The numbers that follow are not calculations or measurements: all are machine-learned estimates of what the specified method would give. Some random noise has been added.

In this work, the best-site segregation energy for Ge on a host lattice site at an interface site in the CuAl2/Si(001) stack (remark: an idealized interface) at the surrogate r2SCAN level is 0.13 eV.
Modelling interstitial H at the buried interface of Mo3Ge-covered Ge(111) (remark: an idealized interface) with surrogate r2SCAN, one finds that the segregation energy (final minus initial energy as the dopant leaves the semiconductor interior for the best interface site) is -0.9 eV.
Evaluating the interface segregation energy for substitutional Se at the boundary between SiGe(001) and a film of Hf2Ga (remark: an idealized interface) with surrogate r2SCAN gives -3.4 eV.
For a single Ge atom replacing Si located at the Si(110)/ZrSi (FeB type) boundary (remark: an idealized interface), the best-site segregation energy expected from surrogate r2SCAN is -0.1 eV.
Surrogate r2SCAN | one Mn atom in an interstitial position where amorphous Hf0.6Mg0.4O1.6 meets Si(001) (remark: an idealized interface; a learned potential made the glass) | energy of segregation (dopant at the optimal interface site minus dopant in the semiconductor) | 0.3 eV
In this work, the best-site segregation energy (interface minus semiconductor interior) for the S_Si substitutional defect at the interface of SiGe(001) with an overlayer of amorphous Ca0.8Ge0.2O1.2 (remark: an idealized interface; a learned potential made the glass) at the surrogate r2SCAN level is -1.5 eV.
For a substitutional B atom at the plane of contact between NiGa (CsCl type) and SiGe(110) (remark: an idealized interface), the segregation energy (final minus initial energy as the dopant leaves the semiconductor interior for the best interface site) at the surrogate r2SCAN level of theory is -0.3 eV.
Applied to Sb on a host lattice site at the interface of C49-TiSi2 on SiGe(001) (remark: an idealized interface), surrogate r2SCAN gives the segregation energy (best interface site versus semiconductor bulk, negative values favour pile-up) as about -1.5 eV.
The dopant segregation energy (best interface site relative to the semiconductor interior, negative if the interface is preferred) that surrogate r2SCAN assigns to the Sc_i defect at the junction of NiSi and Ge(001) (remark: an idealized interface) is -2.3 eV.
Evaluating the interfacial segregation energy (energy at the preferred interface site, taking the semiconductor interior as zero) for an interstitial Fe atom in the interfacial region of La5Si3/Si(001) (remark: an idealized interface) with surrogate r2SCAN gives about -2.00 eV.
The surrogate r2SCAN number for the segregation energy (best interface site versus semiconductor bulk, negative values favour pile-up) of EuSi2 (ThSi2 type) on Si(110) with a substitutional B atom at the interface (remark: an idealized interface) is -0.98 eV.
Surrogate r2SCAN predicts the dopant segregation energy for interstitial Ag at the interface of Hf5Ge3 on SiGe(001) (remark: an idealized interface) to be -2.3 eV.
The surrogate r2SCAN result for the segregation energy (dopant energy at the best interface site minus that inside the semiconductor) of the W interstitial in the interfacial region of BaSi (relaxed from COD 2311051)/Si(001) (remark: an idealized interface) is -1.2 eV.
